Machine-learning estimates, not calculations

{"formula": "Li(110) deposited on NbN(001) (rock salt type)", "xc": "ML-predicted r2SCAN+rVV10", "remark": "this method has passed no lab check, and failed one on pairs that react", "work of separation [J/m²]": 1.7}
{"formula": "Fd-3m Si(100) on Pnma NdRhO3(100)", "xc": "ML-predicted r2SCAN+rVV10", "work of separation [J/m²]": 3}
{"formula": "cubic TmAu(110) deposited on cubic Li3Sb(100)", "xc": "ML-predicted r2SCAN+rVV10", "remark": "this method failed a lab check: work of separation", "work of separation [J/m²]": 1.3}
{"formula": "cubic YbHg(100) deposited on cubic RuS2(100)", "xc": "ML-predicted r2SCAN+rVV10", "remark": "this method failed a lab check: work of separation", "work of separation [J/m²]": 2.4}
{"formula": "P63/mcm Zr5Al3C(0001) on Im-3m Li(111)", "xc": "ML-predicted r2SCAN+rVV10", "work of separation [J/m²]": 1.9}
{"formula": "orthorhombic Ca2SnO4(010) deposited on cubic GaN(111)A", "xc": "ML-predicted r2SCAN+rVV10", "work of separation [J/m²]": 2.7}
{"formula": "Bi(0001) deposited on Cu2O(111) (cuprite type)", "xc": "ML-predicted r2SCAN+rVV10", "remark": "this method failed a lab check: a work of adhesion's change between two substrates", "work of separation [J/m²]": 0.8}
{"formula": "CsCl-type NdCd(111) deposited on cubic YB12(111)", "xc": "ML-predicted r2SCAN+rVV10", "work of separation [J/m²]": 3.8}